# Machine-learning estimates for real and hypothetical materials (not simulated directly)

Formula  Theory  Remark  Formation energy [eV/atom]
amorphous Si71Ta29 oxynitride with 29% N  ML-r2SCAN  a learned potential made the glass  -2.27
non-crystalline (SiO2)0.78(Y2O3)0.177(Ta2O5)0.043  ML-r2SCAN  a learned potential made the glass  -3.16
non-crystalline (Al2O3)0.548(MgO)0.413(Y2O3)0.04  ML-r2SCAN  a learned potential made the glass  -3.09
non-crystalline (SiO2)0.601(TiO2)0.306(Y2O3)0.093  ML-r2SCAN  a learned potential made the glass  -3.11
non-crystalline (SiO2)0.491(Al2O3)0.17(MgO)0.339  ML-r2SCAN  a learned potential made the glass  -2.98
amorphous As59Sb7Si3Se20Te11  ML-r²SCAN+D3  a learned potential made the glass  0.05
non-crystalline (SiO2)0.566(Al2O3)0.156(MgO)0.277  ML-r2SCAN  a learned potential made the glass  -2.97
amorphous Ge30Si18Te39As13  ML-r²SCAN+D3  a learned potential made the glass  0.07
non-crystalline (SiO2)0.757(Sc2O3)0.136(La2O3)0.047(SrO)0.059  ML-r2SCAN  a learned potential made the glass  -3.17
non-crystalline (La2O3)0.461(Al2O3)0.278(SiO2)0.261  ML-r2SCAN  a learned potential made the glass  -3.43
amorphous Si94Mg6 oxynitride with 12% N  ML-r2SCAN  a learned potential made the glass  -2.64
non-crystalline Si13As26Se61 (at.%)  ML-r²SCAN+D3  a learned potential made the glass  -0.17
non-crystalline Ge10As5Te50Se35 (at.%)  ML-r²SCAN+D3  a learned potential made the glass  0.03
non-crystalline (MgO)0.716(Al2O3)0.097(SiO2)0.148(La2O3)0.04  ML-r2SCAN  a learned potential made the glass  -2.99
non-crystalline Te8Se92 (at.%)  ML-r²SCAN+D3  a learned potential made the glass  0.09
non-crystalline Al0.94Ca0.06O0.782N0.459  ML-r2SCAN  a learned potential made the glass  -2.37
non-crystalline Ga47Ge4Si29Te20 (at.%)  ML-r²SCAN+D3  a learned potential made the glass  -0.20
amorphous Si54Al34Sr12 oxynitride with 30% N  ML-r2SCAN  a learned potential made the glass  -2.43
non-crystalline (Al2O3)0.658(SiO2)0.291(Y2O3)0.051  ML-r2SCAN  a learned potential made the glass  -3.13
non-crystalline Si0.47Ta0.41Mg0.12O1.042N0.695  ML-r2SCAN  a learned potential made the glass  -2.09
amorphous Te94La6 oxynitride with 35% N  ML-r2SCAN  a learned potential made the glass  -1.11
non-crystalline Se29S71 (at.%)  ML-r²SCAN+D3  a learned potential made the glass  0.05
non-crystalline Ga18Ge17Sb31Se34 (at.%)  ML-r²SCAN+D3  a learned potential made the glass  -0.19
amorphous Ga14Ge9S44Se33  ML-r²SCAN+D3  a learned potential made the glass  -0.23